Compound & Symmetry & System & Functional & Remark & Result \\
\hline
rhombohedral Ga$_{7}$Te$_{10}$ (01$\bar{1}$2) with a tetragonal V$_{5}$Si$_{3}$ (100) overlayer & - & - & ML-r²SCAN+rVV10 with HSE06 band edges & this method failed a lab check & n-type Schottky barrier height 0.81 eV \\
trigonal SrCd$_{2}$N$_{2}$ (10$\bar{1}$1) & #164 & - & ML-r²SCAN & - & ionisation energy 3.30 eV \\
triclinic C$_{11}$H$_{9}$Cl$_{2}$F$_{3}$O & #2 & - & ML-r²SCAN+rVV10 & - & hole mass 9.7 m0 \\
monoclinic WO$_{3}$ & #14 & Ta$_{\mathrm{W}}$ center & ML-r²SCAN with HSE06 band edges & further charges may be stable & donor level (0/+1) above E$_{v}$ 0.78 eV \\
CuS$_{2}$ on top of GaAs (001) & - & - & ML-r²SCAN with HSE06 band edges & this method failed a lab check & n-type Schottky barrier height 0.66 eV \\
orthorhombic Sn$_{2}$TiO$_{6}$ (1 1 0) & #31 & - & ML-r²SCAN+U & - & ionisation energy 7.91 eV \\
rhombohedral ScSb(BO$_{3}$)$_{2}$ (0001) & #148 & - & ML-r²SCAN & - & surface energy per unit area 0.41 J m-2 \\
CdO & Fm-3m & (100) surface & ML-r²SCAN & - & F adsorption energy (r2SCAN) 1.28 eV \\